Machine-learning estimates for real and hypothetical materials.

When scandium cobalt lead oxide (Sc2CoPbO4) (Pmn21) is calculated with ML-r2SCAN+U, the energy advantage of parallel spin alignment over the best alternative arrangement is -8 meV per magnetic atom.
We ran ML-DFT (r2SCAN) on gadolinium erbium sulfide (GdEr3S6) (P21/m) and found that its total infrared absorption intensity is 4982 km/mol.